# Surrogate-model predictions for materials that may not exist

YRbTe2 (R-3m, rhombohedral); ML-r2SCAN+rVV10 and PBEsol; static dielectric constant: 12.0
CoSi2(110)/monolayer SnS2 contact; ML-r2SCAN+rVV10 with HSE06 band edges (remark: this method failed a lab check); Schottky barrier to the conduction band: 0.58 eV
Al host with Cl solute at T = 700 K; ML-r2SCAN meta-GGA; ΔG_seg at grain boundaries: -1.40 eV
In3CdGeN5 (P2_1, monoclinic); ML-r2SCAN meta-GGA; bulk modulus B_0: 147 GPa
Pt4Fe3Ge (P4/mmm, tetragonal); ML-r2SCAN meta-GGA; predicted E_gap: 0.00 eV
amorphous Fe–Al–Zr–Si alloy (74 at.% Fe, 17 at.% Al, 6 at.% Zr and 3 at.% Si); ML-r2SCAN meta-GGA (remark: a learned potential made the glass; the modulus is about 15% above a fully relaxed glass's); elastic modulus (E): 135 GPa
amorphous Te13Ge7Se80; ML-r2SCAN+rVV10 (remark: a learned potential made the glass); elastic modulus (E): 13.3 GPa
Au2RuFe (P4/mmm, tetragonal); ML-r2SCAN meta-GGA; unscreened plasma frequency: 4.90 eV
crystalline Nb3VN4 on an a-Al2O3 substrate, with 4.5 interfacial O atoms per nm²; ML-r2SCAN meta-GGA (remark: a learned potential made the glass; this method failed a lab check); effective work function: 5.29 eV
Co3HfSc2 (P-3m1, trigonal); ML-r2SCAN meta-GGA; unscreened plasma frequency: 4.24 eV
Si(100) with a ScCo overlayer, with interfacial Zn; ML-r2SCAN meta-GGA; interface energy E_int: -0.03 J/m²
Tl3Nb on an a-HfO2 substrate; ML-r2SCAN meta-GGA (remark: a learned potential made the glass; this method failed a lab check); effective work function: 3.87 eV